This document contains no calculations or measurements, only machine-learned estimates of what each named method would give. Some random noise has been added.

ML-HSE06 puts the binding energy (energy released when two neutral defects form a neutral pair) for an extra Cr atom between lattice sites as a nearest neighbour of an interstitial vanadium atom in Si (Fd-3m) at 1.5 eV.
Using ML-HSE06, we find that the capture energy (drop in energy on adding one neutral interstitial to the neutral cluster) for a vacancy decorated with two B on adjacent substitutional sites in Si (Fd-3m) after capturing a single N interstitial is 3.5 eV.
With exchange and correlation described by ML-HSE06, the sequential binding energy (energy with which the preformed neutral cluster holds one further neutral interstitial) for a single N3V defect in Si (Fd-3m) with one Hf atom in an interstitial position attached is 2.70 eV.
For Sr on the Ge sublattice next to S occupying one Si site in SiGe (remark: all defects neutral), the ML-HSE06 defect-pair binding energy is 2.8 eV.
What does ML-HSE06 give for the complex binding energy (sum of the two neutral formation energies minus that of the neutral pair) of the nearest-neighbour configuration of the Pd_i defect and interstitial W in germanium? about 1.3 eV.
